Compound & Symmetry & Functional & ε$_{2}$^inter(1.5 eV) \\
\hline
NiScPa2S5 & Cmc21 & ML-r2SCAN+rVV10 & 7 \\
La$_{5}$Se$_{6}$ & C2/m & ML-r2SCAN+rVV10 & 1.5 \\
Ga$_{17}$In$_{2}$ & R-3m & ML-r2SCAN meta-GGA & 51 \\
IrRhAl$_{14}$ & Cmmm & ML-r2SCAN meta-GGA & 43 \\
Sc$_{6}$SbSe$_{2}$S$_{3}$ & C2/m & ML-r2SCAN meta-GGA & 9 \\
ZnPdIr & Pmma & ML-r2SCAN meta-GGA & 33 \\
Ca$_{12}$Hf$_{8}$Ag$_{2}$Ge$_{3}$Pd$_{38}$ & R3m & ML-r2SCAN meta-GGA & 23 \\
Zr6Se2S & C2/m & ML-r2SCAN meta-GGA & 25 \\
Sc$_{6}$C$_{5}$Ir & Immm & ML-r2SCAN meta-GGA & 16 \\
Au$_{3}$Ca$_{2}$Si$_{6}$ & P-62m & ML-r2SCAN meta-GGA & 18 \\
Ta$_{3}$N$_{2}$ & R-3m & ML-r2SCAN+rVV10 & 22 \\
Sn$_{6}$Co$_{6}$Tm & P6/mmm & ML-r2SCAN meta-GGA & 23 \\